Estimates, from a fitted model

ML-estimated Young modulus [gigapascals]:
SnLa3Se2NO12: 81
Zr0.9Sc0.1Si0.967: 235
HfZrMoC3: 430
HgGeS3: 38.8
Ni12Eu: 192
cubic Mn0.108Cr0.432Ta0.38V0.08N (Fm-3m): 385
Ti0.54Hf0.066Ta0.154V0.24C: 463
TiHf4GeO4: 250